Formula, Symmetry, Theory, Result
PbOSe, No. 14, ML-r2SCAN with spin–orbit coupling, valence-band spin splitting 0.00 meV
AlInSO₆, No. 163, ML-DFT (r2SCAN), frequency of the highest longitudinal optical (LO) mode at the Γ point 962 cm^-1